Machine-learning estimates, not calculations

compound & theory & remark & work of separation [J/m²] \\
\hline
Fm-3m Al(100) on Fdd2 Y3Ge5(011) & estimated r2SCAN+rVV10 & - & 1.75 \\
cubic FeCo(110) on top of tetragonal Mo2N(001) & estimated r2SCAN+rVV10 & - & 3.57 \\
cubic Cu3Au(100) on top of cubic SrTiO3(100) & estimated r2SCAN+rVV10 & this method failed a lab check: work of separation & 1.98 \\
Cmcm NiB(111) on P63/mmc ZrNi3(10-10) & estimated r2SCAN+rVV10 & - & 4.24 \\